Estimates for ideal, clean interfaces

compound	method	remark	ideal work of separation [J/m^2]
cubic LaZn(100) covered by tetragonal Hf5Te4(110)	ML-estimated r²SCAN+rVV10	-	1.49
orthorhombic Ge2ON2(100) covered by rhombohedral Ga2O3(0001)	ML-estimated r²SCAN+rVV10	-	1.08
Pm-3m FeNi3(110) on Fm-3m LuN(100)	ML-estimated r²SCAN+rVV10	this method failed a lab check: work of separation	2.98
rhombohedral CrCl3(0001) covered by cubic ErSb(100)	ML-estimated r²SCAN+rVV10	this method failed a lab check: work of separation	0.47
tetragonal SrHBr(001) covered by bcc Cs(110)	ML-estimated r²SCAN+rVV10	this method failed a lab check: work of separation	0.25
tetragonal CuInSe2(101) covered by tetragonal FePd(001)	ML-estimated r²SCAN+rVV10	this method failed a lab check: work of separation	2.06
interface between NiAl(110) and TiAl-terminated Ti3AlN(001)	ML-estimated r²SCAN+rVV10	this method has passed no lab check, and failed one on pairs that react	3.01
interface between Os(0001) and InTaO4(010)	ML-estimated r²SCAN+rVV10	this method failed a lab check: a work of adhesion's change between two substrates	1.86